Si0.9Hf0.1OxNy glass (N/(N+O) = 0.27) by ML-r2SCAN with HSE06's shift (remark: a learned potential made the glass; this method failed a lab check) -> estimated Tauc optical gap 4.81 eV
Y2MgAl [Fm-3m, No. 225] by ML-r2SCAN -> intraband plasma frequency 2.94 eV
Ti2AuC MAX phase by ML-r2SCAN (remark: without LO-TO splitting) -> top zone-centre optical mode 608 cm^-1
Re3Y/SiO2 by ML-r2SCAN (remark: a learned potential made the glass; this method failed a lab check) -> metal gate effective work function 3.35 eV
Zn2ZrVO6 [P2_1/c, No. 14] by ML-HSE06 -> high-frequency dielectric constant ε∞ 5.09
interface between RuAl(110) and Pb-terminated PbTiO3(100) (tetragonal perovskite type) by ML-r2SCAN+rVV10 (remark: this method failed a lab check) -> work of interfacial separation per unit area 1.05 J/m²
HfP5 [Cmcm], neutral P vacancy, P-rich by ML-r2SCAN+rVV10 -> energy of formation 0.81 eV
PbHfO3/SrHf0.5Sn0.5O3 on LaAl0.25In0.75O3(001) by an ML model of a dielectric-dependent hybrid with spin–orbit coupling (remark: this method failed a lab check) -> conduction-band offset (SrHf0.5Sn0.5O3 minus PbHfO3) 1.96 eV